ML-r2SCAN on a learned potential's paths gives La migration by the vacancy mechanism in LaMg2PN4 [I-42m] (charge: 3, path: the easiest) a migration barrier of 3.03 eV.